Surrogate-model predictions

| formula | functional | remark | separation work [J/m²] |
|---|---|---|---|
| tetragonal TaTe$_{4}$(100) on B2 TiTc(100) | ML-estimated r²SCAN+rVV10 | - | 2.57 |
| fluorite-type PtIn$_{2}$(111) on body-centered tetragonal In(001) | ML-estimated r²SCAN+rVV10 | - | 1.28 |
| bcc W(110) on α-Pa(101) | ML-estimated r²SCAN+rVV10 | - | 4.74 |
| orthorhombic Pt$_{2}$Ge$_{3}$(001) on orthorhombic Ta$_{5}$B$_{6}$(010) | ML-estimated r²SCAN+rVV10 | - | 3.43 |
| hexagonal SrCuAs(10$\bar{1}$0) on rock-salt LiF(100) | ML-estimated r²SCAN+rVV10 | - | 0.28 |
| bcc Nb(110) on orthorhombic Pd$_{7}$Se$_{4}$(110) | ML-estimated r²SCAN+rVV10 | - | 3.84 |
| monoclinic TiO(001) on tetragonal MoO$_{2}$(101) | ML-estimated r²SCAN+rVV10 | - | 2.84 |
| anti-ThCr2Si2-type Gd$_{2}$BiO$_{2}$(101) on tetragonal Pd$_{4}$S(110) | ML-estimated r²SCAN+rVV10 | - | 2.4 |
| cubic Tl2PtCl6(100)/cubic Xe(100) interface | ML-estimated r²SCAN+rVV10 | - | 0.1 |
| cubic LaZn(110) on tetragonal InGaSb$_{2}$(112) [zincblende (110)] | ML-estimated r²SCAN+rVV10 | this method failed a lab check: work of separation | 1.65 |
| cubic YH$_{2}$(111) on orthorhombic AlInN$_{2}$(010) [wurtzite (10-10)] | ML-estimated r²SCAN+rVV10 | this method failed a lab check: work of separation | 1.91 |
| hexagonal HfB$_{2}$(11$\bar{2}$0) on C15 YPt$_{2}$(100) | ML-estimated r²SCAN+rVV10 | - | 3.98 |
| rhombohedral HgIn(01$\bar{1}$2) on tetragonal TiAl(101) | ML-estimated r²SCAN+rVV10 | - | 2.07 |
| Fm-3m NiSi2(111) on R-3m RbSmS2(10-14) | ML-estimated r²SCAN+rVV10 | this method failed a lab check: work of separation | 0.68 |
| η′-Cu$_{6}$Sn$_{5}$(110) on α-Pa(101) | ML-estimated r²SCAN+rVV10 | - | 3.11 |
| P63/mmc Pm(0001) on R3m NiS(11-20) | ML-estimated r²SCAN+rVV10 | - | 3.52 |